To the reader: each result here is what a machine-learned model estimates the named functional would give, not a calculation or measurement. Some random noise has been added.

The entry for the Fe_i defect at the interface of a-Tb2O3 on Si (100) (remark: an idealized interface; a learned potential made the glass) records the estimated r²SCAN interface segregation energy (lowest-energy interface site minus semiconductor bulk site) as about -2.0 eV.
For the interfacial dopant segregation energy for a substitutional Ge atom at the boundary between Si (111) and a film of Ru (hcp) (remark: an idealized interface), the estimated r²SCAN value is about -0.16 eV.
In the case of the CaGe/Ge (110) heterointerface hosting Se at a site normally held by Ge (remark: an idealized interface), the segregation energy (best interface site versus semiconductor bulk, negative values favour pile-up) from estimated r²SCAN is -2.0 eV.
Going by estimated r²SCAN, the interfacial segregation energy for the a-Ti0.8Si0.2O2/SiGe (100) interface with substitutional S on the Si site (remark: an idealized interface; a learned potential made the glass) should be -1.2 eV.
In the estimated r²SCAN description of an interstitial Hf atom located at the Ge (111)/Ta2C (relaxed from COD 8101059) boundary (remark: an idealized interface), the energy of segregation (dopant at the optimal interface site minus dopant in the semiconductor) is about -2.24 eV.
Estimated r²SCAN predicts the bulk-to-interface transfer energy (dopant energy at the best interface site minus that in the semiconductor) for a substitutional Mg atom at the TiAl2/Si (100) interface (remark: an idealized interface) to be -1.99 eV.
Modelling In on a host lattice site at the junction of AuCu and Ge (110) (remark: an idealized interface) with estimated r²SCAN, one finds that the bulk-to-interface transfer energy (dopant energy at the best interface site minus that in the semiconductor) is -0.9 eV.
We report the estimated r²SCAN segregation energy (best interface site versus semiconductor bulk, negative values favour pile-up) for V5Si3 on SiGe (100) with the Bi-on-Si substitution at the interface (remark: an idealized interface) as -1.0 eV.
Within estimated r²SCAN, the bulk-to-interface segregation energy for an interstitial B atom at the plane of contact between Nb and Si (110) (remark: an idealized interface) comes to about -3.5 eV.
